{"compound": "Tl2Sn3Ge3MoO15", "space_group": "P1", "method": "ML-r2SCAN meta-GGA", "static ε_r": 16.1}
{"compound": "glassy Ga5Ge17Te78", "method": "ML-HSE06 hybrid DFT", "remark": "a learned potential made the glass", "estimated E_g excluding tail states [eV]": 1.24}
{"compound": "BaAu2O4", "space_group": "I41/a", "method": "ML-r2SCAN+rVV10", "estimated bandgap [eV]": 1.81}
{"compound": "cubic cobalt disilicide (111) on top of cubic calcium selenide (100)", "method": "ML-r2SCAN+rVV10", "remark": "this method failed a lab check", "work of separation W_sep [J m⁻²]": 0.67}
{"compound": "ZrReFe", "space_group": "Amm2", "method": "ML-r2SCAN meta-GGA", "shear modulus μ [GPa]": 74}
{"compound": "Li2NiSn", "space_group": "F-43m", "method": "ML-r2SCAN meta-GGA", "unscreened plasma frequency ω_p from the r²SCAN functional [eV]": 6.68}
{"compound": "triclinic Mn4Sb2O9", "space_group": "No. 2", "method": "ML-r2SCAN+U", "estimated bandgap [eV]": 1.10}
{"compound": "glassy Zn0.53Si0.47O1.47", "method": "ML-r2SCAN+rVV10", "remark": "a learned potential made the glass", "Young's modulus E [GPa]": 74}
{"compound": "cubic lanthanum monotelluride (100) on top of Pu2C3-type yttrium sesquicarbide (110)", "method": "ML-r2SCAN+rVV10", "remark": "this method failed a lab check", "work of separation W_sep [J m⁻²]": 1.27}
{"compound": "rhombohedral K4Np3ScGeS9", "space_group": "No. 166", "system": "neutral point defect V_K, K-rich", "method": "ML-r2SCAN+rVV10", "E_form [eV]": 2.36}
{"compound": "trigonal SiO2", "space_group": "No. 154", "system": "point defect As_Si, in the growth that favours it most", "method": "ML-r2SCAN with HSE06 band edges", "remark": "further charges may be stable", "defect formation energy at mid-gap [eV]": 1.65}
{"compound": "monoclinic Ag2In2TeSe3", "space_group": "No. 5", "system": "point defect H_i", "method": "ML-r2SCAN+rVV10 with HSE06 band edges", "remark": "further charges may be stable", "trap level E_t − E_v (+1/0) [eV]": 0.91}
{"compound": "Pt3Sn(111) on PbF2(110) (fluorite structure)", "method": "ML-r2SCAN+rVV10 with HSE06 band edges", "Schottky barrier height for electrons [eV]": 2.92}
{"compound": "hexagonal Nb2Cr4P3", "space_group": "No. 189", "system": "(20-21) surface plane", "method": "ML-r2SCAN meta-GGA", "r²SCAN adsorption energy of H2O [eV]": -1.06}
{"compound": "tetragonal copper indium diselenide (103) with an orthorhombic Bi2TeO5(100) overlayer, coincidence cell 2", "method": "ML-r2SCAN+rVV10 with HSE06 band edges", "valence band offset of Bi2TeO5 with respect to CuInSe2 [eV]": -1.76}
{"compound": "tetragonal In2AuSe", "space_group": "No. 141", "system": "neutral point defect V_Se, Se-rich", "method": "ML-r2SCAN meta-GGA", "E_form [eV]": 1.86}
{"compound": "rhombohedral KBiO2", "space_group": "No. 166", "system": "(10-14) surface plane", "method": "ML-r2SCAN meta-GGA", "ionisation energy [eV]": 3.85}
{"compound": "junction between GeSn (Sn content 12.5%) and Si0.875Ge0.0625Sn0.0625 grown on Si(110)", "method": "ML-HSE06+SOC", "remark": "this method failed a lab check", "conduction band offset of Si0.875Ge0.0625Sn0.0625 with respect to Ge0.875Sn0.125 [eV]": 0.04}
{"compound": "rhombohedral LiPb(10-11) on a rhombohedral RbLuS2(0001) substrate", "method": "ML-r2SCAN+rVV10 with HSE06 band edges", "remark": "this method failed a lab check", "Schottky barrier height for electrons [eV]": 2.92}
{"compound": "monoclinic Cu2Hg2MgSe3S2", "space_group": "No. 4", "method": "ML-r2SCAN meta-GGA", "bulk elastic modulus [GPa]": 59}
{"compound": "triclinic calcium pyrovanadate (100) on top of rhombohedral Ca2AsI(10-14)", "method": "ML-r2SCAN+rVV10", "remark": "this method failed a lab check", "work of separation W_sep [J m⁻²]": 0.73}
{"compound": "rhombohedral CaBi2PdO6", "space_group": "No. 146", "method": "ML-r2SCAN meta-GGA", "clamped-ion dielectric permittivity ε(∞)": 7.11}
{"compound": "Ta2TiNbSiC2", "space_group": "P31m", "method": "ML-r2SCAN meta-GGA", "plasma energy [eV]": 3.88}
{"compound": "AgMg(110)/Sn-terminated strontium stannate (010) stack", "method": "ML-r2SCAN+rVV10 with HSE06 band edges", "Schottky barrier height for electrons [eV]": 0.26}
{"compound": "cubic SrTe", "space_group": "No. 225", "system": "point defect Ga_Sr, in the growth that favours it most", "method": "ML-r2SCAN+rVV10 with HSE06 band edges", "remark": "further charges may be stable", "defect formation energy at mid-gap [eV]": 1.53}
{"compound": "triclinic Ag9(PO4)8", "space_group": "No. 2", "method": "ML-HSE06 hybrid DFT", "estimated bandgap [eV]": 1.17}
{"compound": "PdZn in contact with AlGaAs2(110)", "method": "ML-r2SCAN meta-GGA", "specific interface energy γ_i [J m⁻²]": 0.93}
{"compound": "Ba2Sr9Sc", "space_group": "P4/mmm", "method": "ML-r2SCAN meta-GGA", "plasma energy [eV]": 1.57}
{"compound": "AlP/AlAs0.1875P0.8125 on GaAs0.5625P0.4375(110)", "method": "ML-HSE06+SOC", "remark": "this method failed a lab check", "valence band offset of AlP with respect to AlAs0.1875P0.8125 [eV]": -0.10}
{"compound": "Fr2PbBr2I2", "space_group": "F222", "method": "ML-r2SCAN+rVV10", "formation energy [eV atom⁻¹]": -1.46}
{"compound": "monoclinic Pd5Te4", "space_group": "No. 13", "system": "(001) surface plane", "method": "ML-r2SCAN+rVV10", "surface formation energy [J m⁻²]": 0.63}
{"compound": "amorphous Ga16Ge15Te69", "method": "ML-r2SCAN+rVV10", "remark": "a learned potential made the glass", "ΔE_f [eV atom⁻¹]": -0.07}